crystal & theory & remark & valence-band offset (first layer minus the second layer) [eV] \\
\hline
interface of β-(Al$_{0.75}$Ga$_{0.25}$)$_2$O$_3$ with β-Ga$_2$O$_3$ on a (010) β-In$_{0.25}$Ga$_{1.75}$O$_3$ substrate & an ML model of a dielectric-dependent hybrid+SOC & this method failed a lab check & -0.1 \\